MgWO4 (010) [P2/c] on top of C (110) [Fd-3m], fit 3
functional: ML-r²SCAN+rVV10
remark: this method failed a lab check
work of separation per unit area: 0.73 J/m^2